However they are worded, all statements below give machine-learned estimates of the named method's results, not calculations or measurements. Some random noise has been added.

With exchange and correlation described by ML-predicted r2SCAN, the segregation energy per atom (most stable interface position minus a position inside the semiconductor) for In on a host lattice site at the interface between Sc3Si5 and Si(001) (remark: an idealized interface) is -1.8 eV.
System: an overlayer of W(110) on S-ended 211 MAX-type Ti2SC(0001) with Ti impurities at 1.4e15 cm⁻² at the buried interface (remark: this method has passed no lab check, and failed one on pairs that react); functional: ML-predicted r2SCAN+rVV10; relaxed work of adhesion: 4.0 J/m².
ML-predicted HSE06 neutral-pair binding energy (positive when the pair is more stable than its separate neutral parts) for the 1NN complex of H at a site normally held by N with As at a site normally held by N in β-Si3N4: about 0.9 eV.
The segregation energy (best interface site versus semiconductor bulk, negative values favour pile-up) obtained with ML-predicted r2SCAN for one Sn atom in place of a host Si atom where Li meets SiGe(110) (remark: an idealized interface) is -0.67 eV.
The ML-predicted HSE06 result for the neutral-state binding energy of Hf at an interstitial site directly beside an interstitial Mo atom in Al2O3 (C2/m) is 1.68 eV.
The ML-predicted r2SCAN number for the interfacial segregation energy of Al at an interstitial site where NiSb (NiAs type) meets Si(001) (remark: an idealized interface) is -3.4 eV.
The ML-predicted HSE06 value of the defect-pair binding energy (all species neutral, positive for attraction) for the F interstitial and Sb on the Zn sublattice in adjacent positions in the InGaZnO4 lattice is 4.0 eV.
With exchange and correlation described by ML-predicted r2SCAN, the interfacial dopant segregation energy for a single Ag interstitial sitting between the La5Si3 film and the SiGe(001) surface (remark: an idealized interface) is -3.01 eV.
For a system consisting of a single Al atom replacing Si at the VGe2 (CrSi2 type)/SiGe(110) interface (remark: an idealized interface), the ML-predicted r2SCAN best-site segregation energy is about -1.0 eV.
Evaluating the defect-defect binding energy for an extra vanadium atom on the monolayer next to an added Ni atom on top of the layer in monolayer WSe2 (remark: all defects neutral) with ML-predicted HSE06 gives 0.6 eV.
Modelling a single Cd atom replacing Ge and the La_Ge substitutional defect on neighbouring sites in germanium with ML-predicted HSE06, one finds that the binding energy (separated minus paired, all defects neutral) is 1.2 eV.
